Compound & Space group & Case & Functional & Remark & Result \\
\hline
(Be,Y)O$_{x}$-inserted amorphous SiO$_{2}$/HfO$_{2}$ (inserted cations: 50% Be, 50% Y) & - & - & ML-r²SCAN & a learned potential made the glass; this method failed a lab check; the HfO2 is largely crystalline & ΔV$_{th}$ -0.192 V \\
Zr21Be2Nb2N14O28 & P21 & temperature: 300 & ML-r²SCAN & - & isotopically pure average lattice thermal conductivity at 300 K (r2SCAN, BTE) 4.4 W/m-K \\
non-crystalline Nb$_{0.56}$Hf$_{0.44}$O$_{1.658}$N$_{0.415}$ & - & - & ML-r²SCAN+rVV10 & a learned potential made the glass & formation energy per atom -2.86 eV/atom \\
amorphous La60Si40 oxide & - & - & ML-r²SCAN with HSE06's shift & a learned potential made the glass; this method failed a lab check & predicted band gap energy by the Tauc method 5.94 eV \\
tetragonal Sc$_{2}$TiRh$_{5}$B$_{2}$ & P4/mbm & Sc_Ti + Ti_Sc antisite pair, charge: 0 & ML-r²SCAN & - & formation energy of a close antisite pair 0.54 eV \\
single-layer MoSSe (S side down)/Ni(111) & - & - & ML-r²SCAN+rVV10 & - & work per unit area to rigidly separate the interface 1.48 J/m2 \\
monoclinic TaTi$_{2}$N$_{3}$ & C2/m & - & ML-r²SCAN & - & shear modulus 185 GPa \\
cubic MgTaCo$_{2}$ & Fm-3m & (100) facet & ML-r²SCAN & - & specific surface energy 2.58 J/m2 \\
single-layer GaTe/Zn(0001) & - & - & ML-r²SCAN+rVV10 & - & work per unit area to rigidly separate the interface 0.35 J/m2 \\
LuHf4ScAl6C10 & R-3m & C and Hf on each other's sites, charge: 0 & ML-r²SCAN & - & formation energy of a close antisite pair 9.68 eV \\
cubic Sn$_{2}$MnO$_{4}$ & Fd-3m & - & ML-r²SCAN & - & formation energy -1.63 eV/atom \\
tetragonal PtCuZn$_{2}$ & I4/mmm & - & ML-r²SCAN & - & predicted band gap 0.00 eV \\